AuBr10CuPa3Se3 in P1 by ML-r2SCAN+rVV10 -> estimated band gap 0.42 eV
crystalline VWC2 on amorphous ZrO2 by ML-DFT-r2SCAN (remark: a learned potential made the glass) -> unrelaxed interfacial separation energy per unit area 1.43 J/m2
CoO4PdSr2 in P2/m by ML-r2SCAN+rVV10 (remark: without LO-TO splitting) -> highest phonon wavenumber at q = 0 (without LO–TO splitting) 628 cm⁻¹
ISe in Pnnm, neutral I vacancy, I-rich by ML-DFT-r2SCAN -> defect formation energy 1.01 eV
1L-GaSe on a Ni(110) electrode by ML-r2SCAN+rVV10 with HSE06 band edges (remark: this method failed a lab check) -> electron injection barrier 0.87 eV
As2CeCo2 in I4/mmm by ML-DFT-r2SCAN -> incompressibility 109 GPa
ordered Mg0.4Cd0.2Zn0.4Se in Cm by ML-r2SCAN+rVV10 -> estimated band gap 2.06 eV
CsI5KSc in I4mm by ML-DFT-HSE06 -> estimated band gap 3.26 eV
amorphous ZrO2–Pt3Cr interface by ML-DFT-r2SCAN (remark: a learned potential made the glass) -> unrelaxed interfacial separation energy per unit area 2.10 J/m2
Cr(110)/LiF(001) (rock salt structure) by ML-r2SCAN+rVV10 with HSE06 band edges -> electron injection barrier 5.62 eV
BaLaAuTeSe2 in Cmcm, Ti on La's site by ML-DFT-HSE06 (remark: further charges may be stable) -> (-1/0) charge transition level above the VBM 0.86 eV
BiFS2Sn in P3m1 by ML-r2SCAN+rVV10 -> enthalpy of formation -0.98 eV/atom
amorphous Si0.8Sc0.2O1.38P0.35 on GaN by ML-r2SCAN with hybrid band edges (remark: a learned potential made the glass; this method failed a lab check) -> conduction band step from GaN to Si0.8Sc0.2O1.38P0.35 3.38 eV
Ni3PtW in Cm by ML-DFT-r2SCAN -> ω_p 3.06 eV
AuO2Pd in C2/m by ML-DFT-r2SCAN -> shear modulus 31.8 GPa
NiO5Sn2 in Cmcm by ML-r2SCAN, quasi-harmonic to first order -> direction-averaged linear expansion coefficient α_L(300 K) computed with the r2SCAN functional 5.0 ppm/°C
a-Lu0.69Ti0.26Ca0.05O0.61N0.66 by ML-r2SCAN+rVV10 (remark: a learned potential made the glass) -> mass density ρ_m 8.05 g cm⁻³
F6MgSn2 in Cc by ML-r2SCAN+rVV10 -> m_e* 1.07 m₀
P10Zn7 in Fdd2, carbon replacing phosphorus by ML-DD-RSH-CAM (remark: further charges may be stable) -> (-1/0) charge transition level above the VBM 0.28 eV
KxAg1−xNbO3 (x = 0.5)/KTaxNb1−xO3 (x = 0.5) heterojunction, strained to NaSbO3 (001) by an ML model of a dielectric-dependent hybrid + spin-orbit coupling (remark: this method failed a lab check) -> valence band step from KTa0.5Nb0.5O3 to K0.5Ag0.5NbO3 0.77 eV
Al3Li19Pd12Te(20-21) surface in P-6m2 by ML-DFT-r2SCAN -> work function Φ 3.28 eV
Be2Mg2O26P8Sn in P3m1 by ML-r2SCAN+rVV10 -> κ_L (avg., isotopically pure, 300 K, r2SCAN-BTE) 3.3 W/(m·K)
Ba3MoO6(001) surface in C2/m, from the bulk band edges by ML-DFT-HSE06 -> IP 3.92 eV
MgPt2Ti in P4/mmm by ML-DFT-r2SCAN -> incompressibility 162 GPa